A fitted model's guesses:

At the ML-DFT (r2SCAN) level, a (0 1 0) slab of orthorhombic CaY<sub>3</sub>Ga<sub>2</sub> [#26] shows a surface energy per unit area of 1.02 J/m². At the ML-r²SCAN+rVV10 level, single-layer SnO/Mg(10-10) shows an unrelaxed work of separation W<sub>sep</sub> of 0.37 J/m². At the ML-r²SCAN+rVV10 with HSE06 band edges level, orthorhombic Ba<sub>2</sub>In<sub>2</sub>O<sub>5</sub>(100) deposited on tetragonal SnO<sub>2</sub>(110) shows a valence band step from the substrate to the film of 2.62 eV. According to ML-DFT (r2SCAN), monoclinic U<sub>2</sub>Ru<sub>3</sub>Si<sub>5</sub> [#15] has a modulus of rigidity (G) of 86 GPa. According to ML-r²SCAN with HSE06 band edges, the V<sub>Zr</sub> defect in orthorhombic HfZrO<sub>4</sub> [#65] (remark: further charges may be stable) has a trap level E<sub>t</sub> − E<sub>v</sub> (0/−1) of 1.14 eV. According to ML-hybrid DFT (HSE06), C6H14O2S2 [P-1] has a total (electronic + ionic) dielectric constant of 3.72. At the ML-DFT (r2SCAN) level, Pt2TeSn [Pmmn] shows an estimated electronic band gap of 0.00 eV. According to ML-hybrid DFT (HSE06), Ba2Mn2OS2F2 [I4/mmm] has a clamped-ion dielectric permittivity ε(∞) of 4.28.